## KN2H5 in I4/mmm
ML-r2SCAN results
static dielectric constant ε0: 7

## C12H8N6O2S in C2/c
ML-r2SCAN results
static dielectric constant ε0: 4.4